Approximate values: calculated results with some random noise added.

For substitutional In on Si site 1 (3 Ti and 3 Si neighbors) in layer 1 of the a-Ti$_{0.50}$Si$_{0.50}$/Si interface (sample 11), approximate r2SCAN (VASP, unrelaxed, k points: 4, spin orbit: False) gives the shift of the electron barrier as -0.1 eV.
Going by approximate r2SCAN (VASP, relaxed), the shift of the electron barrier for substitutional B on Si site 4 (1 Ti and 4 Si neighbors) in layer 2 of the a-Ti$_{0.50}$Si$_{0.50}$/Si interface (sample 7) should be about 0.2 eV.
Note on substitutional S at the Ge site with 5 Ti and 1 Ge neighbours (site 15) on the amorphous side of the a-Ti$_{0.50}$(Si,Ge)0.50/Si$_{0.5}$Ge$_{0.5}$ interface (wide sample 7): shift of the electron barrier with approximate r2SCAN (VASP, relaxed, force limit: 0.01) is about 0.0 eV.
For a system consisting of substitutional P on Si site 2 (1 Ti and 4 Si neighbors) in layer 2 of the a-Ti$_{0.50}$Si$_{0.50}$/Si interface (sample 7), the approximate r2SCAN (Ansatz, unrelaxed, k points: 4) shift of the electron barrier is about -0.30 eV.
In this work, the shift of the electron barrier for the B-doped a-Ti$_{0.50}$Si$_{0.50}$/Si contact (sample 1, dopant on Si site 1 in plane 5, with 4 Si neighbors) at the approximate HSE06 (Ansatz, unrelaxed) level is 1.0 eV.
At the approximate r2SCAN (VASP, relaxed) level, the shift of the electron barrier for antimony incorporated interstitially in an amorphous Ti$_{0.62}$(Si,Ge)0.38 film contacting Si$_{0.5}$Ge$_{0.5}$ (site 3 of sample 1, with 3 titanium, 3 germanium and 3 silicon neighbors) is about -0.09 eV.
Property: shift of the electron barrier; system: wide sample 9 of an amorphous Ti$_{0.50}$(Si,Ge)0.50 contact on Si$_{0.5}$Ge$_{0.5}$ with B-for-Ge substitution at site 5 (plane 1, 4 Ti and 2 Ge in the first coordination shell); approximate HSE06 + SOC value: about 0.35 eV.
If you need the shift of the electron barrier for P for Ge in the film (site 9, with 9 Ti as neighbours) at a contact of amorphous Ti0.62(Si,Ge)0.38 on Si0.5Ge0.5, sample 1, approximate HSE06 + SOC gives about 0.03 eV.
When B for Si in plane 4 (site 1, with 4 Si as neighbours) at a contact of amorphous Ti0.50Si0.50 on Si, sample 1 is treated with approximate r2SCAN (Ansatz, unrelaxed), the shift of the electron barrier is about 0.65 eV.
Approximate r2SCAN (VASP, relaxed, k points: 4, spin orbit: False) puts the shift of the electron barrier for the Sb-doped a-Ti$_{0.50}$Si$_{0.50}$/Si contact (sample 7, dopant on Si site 3 in plane 4, with 4 Si neighbors) at -0.6 eV.
The approximate r2SCAN (Ansatz, on VASP's structure) data give the shift of the electron barrier for the Al-doped a-Ti$_{0.50}$Si$_{0.50}$/Si contact (sample 9, dopant on Si site 4 in plane 4, with 4 Si neighbors) as about 0.54 eV.
Evaluating the shift of the electron barrier for the Al-doped a-Pt$_{0.50}$Si$_{0.50}$/Si contact (sample 2, dopant on Si site 4 in plane 2, with 4 Si neighbors) with approximate HSE06 + SOC gives 0.12 eV.
Using approximate r2SCAN (VASP, unrelaxed, k points: 4), we find that the shift of the electron barrier for the Ga-doped a-Ni$_{0.50}$Si$_{0.50}$/Si contact (sample 4, dopant on Si site 3 in plane 3, with 4 Si neighbors) is about 0.09 eV.
For reference, the approximate r2SCAN (VASP, relaxed) shift of the electron barrier for the P_Ge defect with 5 Ti, 1 Ge and 1 Si neighbours in amorphous Ti$_{0.50}$(Si,Ge)0.50 at its contact with the Si$_{0.5}$Ge$_{0.5}$ substrate (site 6, wide sample 4) is 0.11 eV.
Our approximate r2SCAN (VASP, unrelaxed, k points: 4) estimate of the shift of the electron barrier for S substituting for Ge in an amorphous Ti$_{0.62}$(Si,Ge)0.38 contact film on Si$_{0.5}$Ge$_{0.5}$ (sample 4, site 6, 7 Ti and 2 Si neighbors) is 0.12 eV.
